ML-r2SCAN predicts that BeZn3Te4 in P-43m has a Young's modulus of 71 GPa.
ML-PBEsol predicts that ZrTiAgAu in No. 99 has a Young's modulus of 158 GPa.
ML-r²SCAN+rVV10 predicts that C<sub>8</sub>H<sub>7</sub>EuO<sub>9</sub>S in No. 2 has a Young's modulus of 36.1 GPa.
ML-r2SCAN gives TbSe<sub>4</sub>AlSi<sub>2</sub> in No. 25 a Young's modulus of 70 GPa.
ML-r2SCAN predicts that Co<sub>13</sub>Pd<sub>2</sub> in No. 2 has a Young's modulus of 212 GPa.
ML-PBEsol predicts that BaPdGa in No. 198 has a Young's modulus of 28.2 GPa.
ML-r2SCAN gives La<sub>5</sub>Te<sub>4</sub> in No. 166 a Young's modulus of 58 GPa.
ML-r²SCAN+rVV10 predicts that KAlP in P4/nmm has a Young's modulus of 31.2 GPa.
ML-r2SCAN gives Ni<sub>2</sub>PdSn in No. 123 a Young's modulus of 203 GPa.
ML-r2SCAN gives Mg<sub>3</sub>TaO<sub>4</sub> in No. 194 a Young's modulus of 333 GPa.
ML-r2SCAN predicts that AlB<sub>31</sub>N<sub>32</sub> in No. 215 has a Young's modulus of 593 GPa.
ML-r2SCAN gives Zr<sub>2</sub>Ni<sub>2</sub>Si in No. 71 a Young's modulus of 163 GPa.